Approximate values from a learned model for real and hypothetical materials (not calculations).

ML-r2SCAN with spin–orbit coupling predicts that triclinic In3AsSe6 [P-1] has a r2SCAN gap with the coupling of 0.9 eV.